Machine-learning estimates, not calculations

Crystal	Case	Functional	Result
m-HfO₂	Ti substitutional on Hf complexed with H in an interstitial position (Ti_Hf–Hᵢ)	estimated HSE06	binding energy (positive if they attract) (Ti_Hf(0) + H_i(+1) → Ti_Hf–H_i(+1)) 0.2 eV
4H-SiC	Bi substitutional on C complexed with a vanadium substitutional on Si	estimated HSE06	binding energy (positive if they attract) (Bi_C(+1) + vanadium_Si(+1) → Bi_C–vanadium_Si(+2)) 0.77 eV